The numbers that follow are not calculations or measurements: all are machine-learned estimates of what the specified method would give. Some random noise has been added.

ML-estimated r2SCAN | the W(110)/Al$_{2}$SiO$_{5}$(001) stack with 4.9 atoms/nm² of O between the layers (remark: not checked against measurements) | relaxed separation work (lower of the values for leaving the impurity on the film or on the substrate) | about 1.2 J/m²
If ML-estimated r2SCAN is used for the interface between K(110) and WSi$_{2}$(001) containing 2.33 ML of Ti (remark: not checked against measurements), the resulting interfacial work of separation is 0.75 J/m².
This section concerns interstitial Hf next to interstitial O in zinc-blende SiGe (F-43m, an ordered alloy), whose pair binding energy (positive if bound) for neutral pair from neutral constituents in ML-estimated HSE06 is 0.9 eV.
The relaxed work of adhesion that ML-estimated r2SCAN assigns to Pd(001) in contact with Li$_{3}$PO$_{4}$(010) across an interface containing 1 ML of S (remark: not checked against measurements) is about 0.2 J/m².
For a film of Au(001) on SnO$_{2}$(100) with Cr at a coverage of 0.18 ML at the interface (remark: this method failed a lab check: a work of adhesion's change between two substrates), ML-estimated r2SCAN+rVV10 gives the interfacial work of separation as 1.2 J/m².
Here the binding energy (positive if they attract) (between neutral defects) for a complex of Nb substituting for Sr and vanadium substituting for Ti in tetragonal O₃SrTi (I4/mcm) is given by ML-estimated HSE06 as 0.7 eV.
Modelling a pair made of an interstitial Li atom and an Au dopant on a Ge site (Li(i)–Au(Ge)) in zinc-blende Si0.5Ge0.5 (an ordered alloy) with ML-estimated HSE06, one finds that the association energy (positive = bound) for neutral pair from neutral constituents is 1.7 eV.
Q: What is the ML-estimated r2SCAN+rVV10 work of separation for In(101) in contact with Ta-terminated TaB$_{2}$(0001) across an interface containing 1.2e15 H atoms per square centimetre (remark: this method has passed no lab check, and failed one on pairs that react)? A: 1.14 J/m².
We consider the Zn_i defect added to a dopant-vacancy complex of composition Sn2V in α-Ge, for which the ML-estimated HSE06 incremental binding energy (separate cluster and interstitial minus the combined complex, all neutral) is 3.20 eV.
Entry for Cd on Ge's site next to interstitial B in zinc-blende SiGe (F-43m, an ordered alloy): ML-estimated HSE06 binding energy Eb (neutral pair from neutral constituents, energy released on pairing) = 2.0 eV.
Method: ML-estimated r2SCAN; property: segregation energy per dopant atom; structure: an extra Mn atom between lattice sites at the interface of Si(111) with an overlayer of CrGe (remark: an idealized interface); value: -1.9 eV.
Next is Cr(110) on LiTaO$_{3}$(10-10) with 9.9 atoms of S per square nanometre between them (remark: not checked against measurements), where ML-estimated r2SCAN puts the relaxed film-substrate work of separation at 0.0 J/m².
The ML-estimated r2SCAN number for the relaxed work of separation (impurity left on the energetically preferred surface) of Ni(001) on TiO2-terminated BaTiO$_{3}$(001) with C at 2/3 monolayer coverage between them (remark: not checked against measurements) is 0.54 J/m².
Density functional theory with ML-estimated HSE06 puts the binding energy (positive if they attract) (between neutral defects) for the Si–Ni complex (Si$_{\mathrm{Te}}$–Ni$_{\mathrm{i}}$) in zinc-blende ZnTe at 2.5 eV.
